Surrogate-model predictions

Q: What does ML-estimated r2SCAN+rVV10 give for LaGaO<sub>3</sub>(120) with an Os(0001) overlayer (remark: this method failed a lab check: a work of adhesion's change between two substrates)?
A: The interfacial cleavage energy is 1.46 J/m2.

Task: estimate the ML-estimated r2SCAN+rVV10 result for GaN(11−20) with a Mo(110) overlayer (remark: this method failed its lab check).
Answer: interfacial cleavage energy 2.97 J/m2

Task: estimate the ML-estimated r2SCAN+rVV10 result for Pnma PtSi(100) on P63/mmc Co(10-10).
Answer: work of separation (WoS) 3.46 J/m2

Task: estimate the ML-estimated r2SCAN+rVV10 result for cubic PaAs(100) on a tetragonal NbP(001) substrate.
Answer: work of separation (WoS) 3.41 J/m2

Q: What does ML-estimated r2SCAN+rVV10 give for cubic Cu(110) on a cubic HfRu(100) substrate?
A: The work of separation (WoS) is 3.87 J/m2.

Task: estimate the ML-estimated r2SCAN+rVV10 result for rhombohedral Ag<sub>3</sub>AsS<sub>3</sub>(11-20) on a cubic LaP(100) substrate.
Answer: work of separation (WoS) 1.02 J/m2

Q: What does ML-estimated r2SCAN+rVV10 give for cubic TiN(100) on a monoclinic CoGe(110) substrate?
A: The work of separation (WoS) is 2.37 J/m2.

Q: What does ML-estimated r2SCAN+rVV10 give for trigonal PtSe<sub>2</sub>(0001) on a hexagonal Be(10-10) substrate?
A: The work of separation (WoS) is 0.83 J/m2.

Task: estimate the ML-estimated r2SCAN+rVV10 result for tetragonal TiAl<sub>3</sub>(001) on a cubic CoSi<sub>2</sub>(110) substrate.
Answer: work of separation (WoS) 3.79 J/m2

Q: What does ML-estimated r2SCAN+rVV10 give for monoclinic Cu<sub>6</sub>Sn<sub>5</sub>(100) on a rhombohedral KNdTe<sub>2</sub>(10-14) substrate (remark: this method failed a lab check: work of separation)?
A: The work of separation (WoS) is 0.66 J/m2.

Task: estimate the ML-estimated r2SCAN+rVV10 result for hexagonal WC(10-10) on a cubic Co<sub>2</sub>MnSi(111) substrate.
Answer: work of separation (WoS) 4.82 J/m2

Task: estimate the ML-estimated r2SCAN+rVV10 result for Pm-3m NdZn(110) on P42/mnm TaO2(100).
Answer: work of separation (WoS) 1.76 J/m2